Neural-network predictions for possibly hypothetical materials (not first-principles results).

With ML-r2SCAN+rVV10 with HSE06 band edges, we obtain for a H interstitial defect (Hᵢ) in KGaBr₆ (space group P1) (remark: further charges may be stable) a transition level above valence band (0/-1) of 1.8 eV. With ML-r2SCAN+rVV10 with HSE06 band edges, we obtain for a Na-site vacancy (V_{Na}) in Na₂Ga₂Te₃Se (space group C2) (remark: further charges may be stable) a transition level above valence band (0/-1) of 0.3 eV. Calculations on N on O's site in RbZn2(HPO4)(PO4) (space group P-1) with ML-r2SCAN with HSE06 band edges (remark: further charges may be stable) yield a transition level above valence band (0/-1) of 3.1 eV. With ML-hybrid DFT (HSE06), we obtain for Li incorporated on the Hg sublattice (Li_{Hg}) in ordered Hg₀.₅Zn₀.₅Se (space group Pna2₁) (remark: further charges may be stable) a transition level above valence band (0/-1) of 0.0 eV. With ML-DD-RSH-CAM, we obtain for Li on Cd's site in CdInAsS (space group R3m) (remark: further charges may be stable) a transition level above valence band (0/-1) of 0.0 eV. Calculations on K vacancy in K2Mo3Te4 (space group Pm-3m) with ML-r2SCAN with HSE06 band edges (remark: further charges may be stable) yield a transition level above valence band (0/-1) of 0.1 eV. Calculations on Al on Ti's site in Sc2TiO5 (space group Pnma) with ML-r2SCAN with HSE06 band edges (remark: further charges may be stable) yield a transition level above valence band (0/-1) of 1.0 eV. Calculations on a Br-site vacancy (V_{Br}) in AgBBr₄ (space group I4̄) with ML-hybrid DFT (HSE06) (remark: further charges may be stable) yield a transition level above valence band (0/-1) of 2.7 eV. Calculations on Ti incorporated on the Al sublattice (Ti_{Al}) in Ag₂GaAlSe₄ (space group I4̄) with ML-hybrid DFT (HSE06) (remark: further charges may be stable) yield a transition level above valence band (0/-1) of 1.8 eV. With ML-DD-RSH-CAM, we obtain for Li incorporated on the H sublattice (Li_{H}) in H₂Si₂O₃ (hydridosilsesquioxane) (space group P321) (remark: further charges may be stable) a transition level above valence band (0/-1) of 8.2 eV. With ML-r2SCAN+rVV10 with HSE06 band edges, we obtain for Cr incorporated on the Mg sublattice (Cr_{Mg}) in ordered Mg₀.₅Zn₀.₅Te (space group P4̄m2) (remark: further charges may be stable) a transition level above valence band (0/-1) of 1.7 eV. Calculations on As incorporated on the O sublattice (As_{O}) in Au₃ScO₆ (space group P1̄) with ML-r2SCAN with HSE06 band edges (remark: further charges may be stable) yield a transition level above valence band (0/-1) of 1.7 eV. With ML-DD-RSH-CAM, we obtain for antisite Ba on the Br sublattice (Ba_{Br}) in BaBrSF (space group P4/nmm) (remark: further charges may be stable) a transition level above valence band (0/-1) of 3.7 eV. With ML-hybrid DFT (HSE06), we obtain for a H interstitial defect (Hᵢ) in MgSO₄ (anhydrous magnesium sulfate) (space group I4₁/a) (remark: further charges may be stable) a transition level above valence band (0/-1) of 4.1 eV. Calculations on P on Cr's site in Ca2Cr2O5 (space group Fmmm) with ML-r2SCAN with HSE06 band edges (remark: further charges may be stable) yield a transition level above valence band (0/-1) of 2.8 eV. Calculations on Cl incorporated on the O sublattice (Cl_{O}) in CaMg₃(CO₃)₄ (space group R32) with ML-r2SCAN with HSE06 band edges (remark: further charges may be stable) yield a transition level above valence band (0/-1) of 4.6 eV. With ML-hybrid DFT (HSE06), we obtain for antisite Gd on the W sublattice (Gd_{W}) in monoclinic gadolinium tungstate (remark: further charges may be stable) a transition level above valence band (0/-1) of 2.1 eV. Calculations on N on O's site in Ca2Al2O5 (space group Fmmm) with ML-hybrid DFT (HSE06) (remark: further charges may be stable) yield a transition level above valence band (0/-1) of 1.9 eV. Calculations on Al on As's site in Sr3YAlAs2P2 (space group Cm) with ML-hybrid DFT (HSE06) (remark: further charges may be stable) yield a transition level above valence band (0/-1) of 0.7 eV. Calculations on Li incorporated on the Sr sublattice (Li_{Sr}) in Na₂SrBr₄ (space group Imma) with ML-r2SCAN+rVV10 with HSE06 band edges (remark: further charges may be stable) yield a transition level above valence band (0/-1) of 1.6 eV. With ML-hybrid DFT (HSE06), we obtain for vanadium incorporated on the Be sublattice in ZnBeIn₄S₈ (space group F4̄3m) (remark: further charges may be stable) a transition level above valence band (0/-1) of 2.6 eV. Calculations on P incorporated on the Se sublattice (P_{Se}) in ZnIn₂TeSe₃ (space group P1) with ML-DD-RSH-CAM (remark: further charges may be stable) yield a transition level above valence band (0/-1) of 0.8 eV. Calculations on a Zn-site vacancy (V_{Zn}) in ZnInAlS₄ (space group Cmcm) with ML-DD-RSH-CAM (remark: further charges may be stable) yield a transition level above valence band (0/-1) of 1.4 eV. With ML-r2SCAN with HSE06 band edges, we obtain for Ho on Li's site in Li3BS3 (space group Pnma) (remark: further charges may be stable; 4f levels left out) a transition level above valence band (0/-1) of 3.8 eV. Calculations on Mg incorporated on the Ga sublattice (Mg_{Ga}) in ordered In₀.₅Ga₀.₅N (space group Pmc2₁) with ML-r2SCAN with HSE06 band edges (remark: further charges may be stable) yield a transition level above valence band (0/-1) of 0.1 eV. With ML-r2SCAN with HSE06 band edges, we obtain for N incorporated on the O sublattice (N_{O}) in CaSiO₃ (monocalcium silicate) (space group P2₁/c) (remark: further charges may be stable) a transition level above valence band (0/-1) of 2.8 eV. Calculations on vanadium incorporated on the W sublattice in WMoTe₂Se₂ (space group P6̄m2) with ML-r2SCAN+rVV10 with HSE06 band edges (remark: further charges may be stable) yield a transition level above valence band (0/-1) of 0.2 eV. With ML-r2SCAN with HSE06 band edges, we obtain for N on Po's site in Sc2Po3 (space group Ia-3) (remark: further charges may be stable) a transition level above valence band (0/-1) of 0.0 eV. Calculations on Nb on U's site in K2UO4 (space group I4/mmm) with ML-r2SCAN with HSE06 band edges (remark: further charges may be stable) yield a transition level above valence band (0/-1) of 1.6 eV. With ML-r2SCAN with HSE06 band edges, we obtain for Co incorporated on the Zn sublattice (Co_{Zn}) in ZnAlAsS (space group R3m) (remark: further charges may be stable) a transition level above valence band (0/-1) of 1.6 eV. Calculations on Sb incorporated on the Ge sublattice (Sb_{Ge}) in K₆SnGe₂O₈ (space group P1̄) with ML-r2SCAN with HSE06 band edges (remark: further charges may be stable) yield a transition level above valence band (0/-1) of 2.5 eV. With ML-DD-RSH-CAM, we obtain for antisite P on the Ge sublattice (P_{Ge}) in Rb₅GeP₃ (space group Pnma) (remark: further charges may be stable) a transition level above valence band (0/-1) of 1.7 eV.